* ScPt on AlSb(110): ML-r²SCAN with HSE06 band edges (remark: this method failed a lab check) n-type Schottky barrier height 0.8 eV
* Cd₂SeTe(110) contacted by SrVO₃: ML-r²SCAN with HSE06 band edges (remark: this method failed a lab check) n-type Schottky barrier height 0.0 eV
* LaPt2 on AlP(001): ML-r²SCAN with HSE06 band edges (remark: this method failed a lab check) n-type Schottky barrier height 0.6 eV
* ZnO(0001) contacted by YPb₃: ML-r²SCAN with HSE06 band edges (remark: this method failed a lab check) n-type Schottky barrier height -0.5 eV
* diamond(001) contacted by ErAu₂: ML-r²SCAN with HSE06 band edges (remark: this method failed a lab check; 4f levels left out) n-type Schottky barrier height 4.4 eV
* AlN(101̄0) contacted by Yb₃Ge₅: ML-r²SCAN with HSE06 band edges (remark: this method failed a lab check) n-type Schottky barrier height 2.5 eV
* β-Ga₂O₃(100) contacted by Pt₃Pb: ML-r²SCAN with HSE06 band edges (remark: this method failed a lab check) n-type Schottky barrier height 0.6 eV
* Pd3Sn on GaAs(001): ML-r²SCAN with HSE06 band edges (remark: this method failed a lab check) n-type Schottky barrier height 0.7 eV
* Ge(001) contacted by TiOs: ML-r²SCAN with HSE06 band edges (remark: this method failed a lab check) n-type Schottky barrier height 0.5 eV
* Hf2Ga on O-terminated diamond(001): ML-r²SCAN with HSE06 band edges (remark: this method failed a lab check) n-type Schottky barrier height 2.8 eV
* SiGe(001) contacted by TiOs: ML-r²SCAN with HSE06 band edges (remark: this method failed a lab check) n-type Schottky barrier height 0.5 eV
* YGe on AlN(000-1): ML-r²SCAN with HSE06 band edges (remark: this method failed a lab check) n-type Schottky barrier height 2.6 eV